Predictions of a model fitted to DFT for real and hypothetical materials (not simulated directly)

Calculations on Cr1 Rh1 S4 in P2$_{1}$/c, #14 with ML-r²SCAN yield a magnitude of the spin polarisation of the Fermi-level density of states of 24.8 %.

With ML-r²SCAN, we obtain for LaCo2Ga2 in I4/mmm a magnitude of the spin polarisation of the Fermi-level density of states of 0.0 %.

Calculations on C18 Ga9 O6 Rb1 Ta6 V24 in P$\bar{6}$2m, #189 with ML-r²SCAN yield a magnitude of the spin polarisation of the Fermi-level density of states of 2.3 %.

With ML-r²SCAN, we obtain for Co11 Si5 in Pm$\bar{3}$m, #221 a magnitude of the spin polarisation of the Fermi-level density of states of 39.0 %.